crystal & symmetry & system & theory & formation energy E$_f$ [eV] \\
\hline
Sc$_3$AuC & Imma & neutral carbon vacancy, C-rich conditions & ML-r²SCAN & 1.56 \\
Lu$_2$CSe & R$\bar{3}$m & neutral carbon vacancy, C-rich conditions & ML-r²SCAN & 1.29 \\
Ag2ZnSnTe3S & Cm & neutral Ag vacancy, Ag-rich & ML-r2SCAN+rVV10 & 0.24 \\
Ti$_4$C$_3$P & Pm$\bar{3}$m & neutral phosphorus vacancy, P-rich conditions & ML-r²SCAN & 2.15 \\
BaLaNb$_2$O$_6$ & Cmmm & neutral oxygen vacancy, O-rich conditions & ML-r²SCAN & 6.35 \\
Ba$_6$AsP$_2$N & P2$_1$/c & neutral nitrogen vacancy, N-rich conditions & ML-r²SCAN & 2.00 \\
Rh4CuIn3 & P4/mmm & neutral Rh vacancy, Rh-rich & ML-r²SCAN & 0.79 \\
Sr$_{12}$Np$_{12}$O$_{41}$ & I$\bar{4}$m2 & neutral oxygen vacancy, O-rich conditions & ML-r²SCAN & 3.71 \\
Al10Mo3O24 & C2 & neutral Al vacancy, Al-rich & ML-r²SCAN & 11.15 \\
GaAuSe & P4/nmm & neutral gold vacancy, Au-rich conditions & ML-r2SCAN+rVV10 & 0.59 \\
K2MnP2O7 & P-421m & neutral O vacancy, O-rich & ML-r2SCAN+U & 4.55 \\
NbIrSn & P$\bar{6}$2c & neutral niobium vacancy, Nb-rich conditions & ML-r²SCAN & 2.63 \\
Ba$_3$InP$_3$ & Pnma & neutral phosphorus vacancy, P-rich conditions & ML-r²SCAN & 2.22 \\
Y$_3$SnN & Cmcm & neutral nitrogen vacancy, N-rich conditions & ML-r²SCAN & 4.36 \\
BaS$_2$ & Pa$\bar{3}$ & neutral barium vacancy, Ba-rich conditions & ML-r2SCAN+rVV10 & 6.99 \\
V$_4$Ni$_2$Pt$_3$ & Immm & neutral platinum vacancy, Pt-rich conditions & ML-r²SCAN & 3.01 \\
HfZr$_5$ScV$_3$N$_7$ & Pmma & neutral nitrogen vacancy, N-rich conditions & ML-r²SCAN & 3.37 \\
wurtzite-stannite Cu$_2$MgSiSe$_4$ & - & neutral selenium vacancy, Se-rich conditions & ML-r2SCAN+rVV10 & 2.94 \\
Co$_7$Ge$_2$ & Im$\bar{3}$m & neutral cobalt vacancy, Co-rich conditions & ML-PBEsol & 0.67 \\
MgTiN$_2$ & P4/nmm & neutral titanium vacancy, Ti-rich conditions & ML-r²SCAN & 9.33 \\
In$_6$Te$_7$ & P2$_1$/m & neutral indium vacancy, In-rich conditions & ML-r²SCAN & 0.31 \\
Mg$_2$Pd$_6$Au & I4mm & neutral gold vacancy, Au-rich conditions & ML-r²SCAN & 1.63 \\
InTe$_2$Pd$_2$Se$_2$ & P$\bar{4}$m2 & neutral selenium vacancy, Se-rich conditions & ML-r²SCAN & 1.89 \\
SnMn$_2$ & Fd$\bar{3}$m & neutral manganese vacancy, Mn-rich conditions & ML-r²SCAN & 0.64 \\